Surrogate-model predictions

Crystal & Method & Remark & Work of separation [J/m^2] \\
\hline
cubic copper disulfide (110)/cubic calcium sulfide (100) & estimated r2SCAN+rVV10 & this method failed a lab check: work of separation & 0.48 \\
cubic vanadium dihydride (110)/rhombohedral Zr$_3$O (10-11) & estimated r2SCAN+rVV10 & - & 2.73 \\